compound	symmetry	method	mean electron effective mass [electron masses]
SrCa3Ni4(SO4)8	C2, #5	ML-r²SCAN+U	42
Na2VCuBr6	P21/c, #14	ML-r²SCAN+U+rVV10	3